{"compound": "Os3Al on amorphous ZrO2 with 4.5 O/nm² between them", "method": "ML-r2SCAN meta-GGA", "remark": "a learned potential made the glass", "unrelaxed work of separation [J/m²]": 3.15}
{"compound": "WMo on amorphous HfO2", "method": "ML-r2SCAN meta-GGA", "remark": "a learned potential made the glass", "unrelaxed work of separation [J/m²]": 2.76}
{"compound": "HfSiO4 with a HfMn overlayer", "method": "ML-r2SCAN meta-GGA", "remark": "a learned potential made the glass", "unrelaxed work of separation [J/m²]": 2.54}
{"compound": "ZrO2 with a crystalline HfW overlayer, interfacial oxygen 4.5 nm⁻²", "method": "ML-r2SCAN meta-GGA", "remark": "a learned potential made the glass", "unrelaxed work of separation [J/m²]": 4.04}
{"compound": "Al2O3 with a V3W overlayer", "method": "ML-r2SCAN meta-GGA", "remark": "a learned potential made the glass", "unrelaxed work of separation [J/m²]": 3.02}
{"compound": "Al2O3 with a crystalline RhCu overlayer, interfacial oxygen 4.5 nm⁻²", "method": "ML-r2SCAN meta-GGA", "remark": "a learned potential made the glass", "unrelaxed work of separation [J/m²]": 1.70}
{"compound": "HfO2 with a crystalline NbN overlayer", "method": "ML-r2SCAN meta-GGA", "remark": "a learned potential made the glass", "unrelaxed work of separation [J/m²]": 2.16}
{"compound": "HfO2 with a Zr3Ga overlayer", "method": "ML-r2SCAN meta-GGA", "remark": "a learned potential made the glass", "unrelaxed work of separation [J/m²]": 3.24}
{"compound": "HfSiO4 with a PtCu overlayer", "method": "ML-r2SCAN meta-GGA", "remark": "a learned potential made the glass", "unrelaxed work of separation [J/m²]": 0.90}
{"compound": "Cd3Hf on amorphous HfO2 with 7 O/nm² between them", "method": "ML-r2SCAN meta-GGA", "remark": "a learned potential made the glass", "unrelaxed work of separation [J/m²]": 3.78}
{"compound": "Al2O3 with a crystalline Mo3VN4 overlayer", "method": "ML-r2SCAN meta-GGA", "remark": "a learned potential made the glass", "unrelaxed work of separation [J/m²]": 1.40}
{"compound": "crystalline NiW on amorphous SiO2", "method": "ML-r2SCAN meta-GGA", "remark": "a learned potential made the glass", "unrelaxed work of separation [J/m²]": 1.61}
{"compound": "ZrO2 with a crystalline NbAlN2 overlayer", "method": "ML-r2SCAN meta-GGA", "remark": "a learned potential made the glass", "unrelaxed work of separation [J/m²]": 3.12}
{"compound": "AlSr on amorphous HfO2", "method": "ML-r2SCAN meta-GGA", "remark": "a learned potential made the glass", "unrelaxed work of separation [J/m²]": 2.21}
{"compound": "ZrO2 with an AlMn overlayer", "method": "ML-r2SCAN meta-GGA", "remark": "a learned potential made the glass", "unrelaxed work of separation [J/m²]": 2.05}
{"compound": "largely disordered BeW on amorphous HfO2 with 7 O/nm² between them", "method": "ML-r2SCAN meta-GGA", "remark": "a learned potential made the glass", "unrelaxed work of separation [J/m²]": 2.76}